Estimated by a model fitted to DFT

N on O's site next to a vacancy of Hf in monoclinic HfO2 in P21/c was studied in ML-HSE06, where its association energy (neutral pair from neutral constituents, > 0 is attractive) equals 4.17 eV. Within surrogate HSE06, Se on C's site next to interstitial C in 4H-SiC in P63mc is found to have an association energy (neutral pair from neutral constituents, > 0 is attractive) of 2.5 eV.